Estimated by a model fitted to DFT

[ML-HSE06] monoclinic ZrO2, nearest-neighbour configuration of In substituting for Zr and the N_O substitutional defect: binding energy with the Fermi level at the conduction band's bottom = -0.17 eV
[surrogate HSE06] Hf0.5Zr0.5O2 in hafnia's polar orthorhombic form, with Hf and Zr in alternate (001) planes, La on Hf's site next to interstitial Cu: binding energy (attraction positive) for La_Hf(-1) + Cu_i(+2) → La_Hf–Cu_i(+1) = 0.44 eV
[estimated HSE06] β-Ga2O3 (space group C2/m), nearest-neighbor pair of a F_i interstitial and F substituting for O (remark: shallow levels aren't counted): thermodynamic charge transition level (+2/+1) from the valence band = 0.26 eV
[ML-predicted r2SCAN] zinc-blende GaP, Sr(Ga) diffusing via V(Ga) carrying total charge -4: activation energy for migration = 2.4 eV
[surrogate HSE06] diamond (C), Al at a site normally held by C with Cl at an interstitial site as its nearest neighbour (remark: shallow levels aren't counted): -1/-2 level relative to the VBM = 4.99 eV
[ML-predicted HSE06] m-HfO2, La-on-Hf substitution and an interstitial N atom on neighbouring sites (remark: shallow levels aren't counted): -1/-2 ionization level above the VBM = 2.87 eV
[ML-HSE06] c-Si, one F atom in an interstitial position next to the Ag_Si substitutional defect: neutral complex dissociation energy = 1.47 eV
[surrogate hybrid DFT (HSE06)] B1 magnesium oxide, complex formed by a vanadium interstitial and boron at the magnesium position: pairing energy (p-type limit, EF = Ev, energy released on pairing) = 0.44 eV
[estimated HSE06] Si2N2O (space group Cmc21), Sc occupying one Si site as a nearest neighbour of one C atom in an interstitial position (remark: shallow levels aren't counted): -1/-3 level, VBM-referenced = 5.07 eV
[ML-predicted HSE06] SiGe, ordered as zinc blende (the real alloy is random), nearest-neighbor pair of a Cu_i interstitial and indium at a silicon site: fixed-charge binding energy (q = 0) = 0.47 eV
[estimated HSE06] α-quartz GeO2, In-on-Ge substitution next to a single Li interstitial (remark: shallow levels aren't counted): transition level for 0/-2 relative to the VBM = 5.42 eV
[surrogate HSE06] bixbyite In2O3 (space group Ia-3), Ag occupying one In site adjacent to the W-on-In substitution: binding energy with pair and constituents neutral = 5.05 eV
[ML-r2SCAN] NiSi2, Ni-site Ga with an adjacent Ni vacancy, fluorite-type: migration barrier = 3.46 eV
[ML-predicted HSE06] zinc-blende GaAs, aluminum atom occupying a gallium site next to a Cl_As substitution (remark: shallow levels aren't counted): transition level above valence band (+2/0) = 0.9 eV
[surrogate HSE06] B4 ZnO, Al on Zn's site next to Hf on Zn's site: binding energy (positive if they attract) (Fermi level at the conduction band's bottom) = -0.87 eV
[ML-estimated HSE06] beta-Si3N4 (space group P63/m), Ag_Si-Ge_Si pair: fixed-charge binding energy for Ag_Si(-1) + Ge_Si(0) → Ag_Si–Ge_Si(-1) = 0.13 eV
[ML-estimated HSE06] bulk 2H-MoS2, Sc on the Mo sublattice immediately neighbouring Ca at a site normally held by Mo (remark: shallow levels aren't counted): location of ε(-2/-3) above the valence band edge = 1.38 eV
[ML-estimated DFT-HSE06] zinc-blende ZnS (space group F-43m, cubic), pair made of a vanadium interstitial defect and a Zn vacancy (remark: shallow levels aren't counted): E(2+/+) - E_VBM = 0.01 eV
[ML-estimated HSE06] alpha-Al2O3, interstitial Mn beside Zn substituting for Al: Fermi-level-dependent binding energy at mid-gap = 0.78 eV
[estimated HSE06] zinc-blende GaSb, Sc on Ga's site next to Si on Ga's site: charge-neutral pair binding energy = 0.04 eV
[ML-predicted HSE06] zinc-blende ZnSe, 1NN complex of a single Ga atom replacing Zn with a single C atom replacing Se: equilibrium binding energy at mid-gap = 1.32 eV
[ML-HSE06] 3C-SiC, Na_C + V_C complex carrying total charge +1: hopping barrier for long-range diffusion = 5.49 eV
[estimated HSE06] wurtzite AlN, B_Al-In_Al complex: stabilization energy of the pair in B_Al(0) + In_Al(0) → B_Al–In_Al(0) = 0.18 eV
[ML-r2SCAN] CdTe (space group F-43m), migration of interstitial germanium, zinc-blende, charge +2: activation energy for migration = 0.77 eV
[ML-predicted HSE06] diamond-cubic Ge (space group Fd-3m), Cu atom at an interstitial site beside a Zn atom occupying a Ge site: charge-conserving binding energy for Zn_Ge(-2) + Cu_i(+1) → Zn_Ge–Cu_i(-1) = 0.77 eV
[estimated HSE06] zinc-blende InP (space group F-43m), Cu atom at an interstitial site beside Hf replacing an In atom: pair binding energy at total charge +2 = -0.25 eV
[surrogate HSE06] wurtzite GaN, W on the Ga site beside Si in place of one Ga atom: binding energy when E_F lies at mid-gap = -0.67 eV
[ML-estimated r2SCAN] SnO (space group P4/nmm), migration of interstitial germanium, tetragonal, charge -2: migration enthalpy = 1 eV
[surrogate HSE06] 2H-WS2 (space group P63/mmc), La on W's site next to interstitial Li: binding energy with the Fermi level at the valence band's top = 0.36 eV
[ML-predicted HSE06] ZnTe (space group F-43m), nearest-neighbor pair of nitrogen substituting for tellurium and a Ga_Te substitution (remark: shallow levels aren't counted): thermodynamic +2/0 level above the valence band = 0.33 eV
[ML-HSE06] α-quartz SiO2, Cr atom at an interstitial site beside Se substituting for O: complex binding energy, Se_O(0) + Cr_i(0) → Se_O–Cr_i(0) = 0.58 eV
[ML-predicted HSE06] CuAu-I ordered InGaAs2, Na_In-V_As pair, an ordered alloy: charge-conserving binding energy for Na_In(-2) + v_As(+1) → Na_In–v_As(-1) = 1.16 eV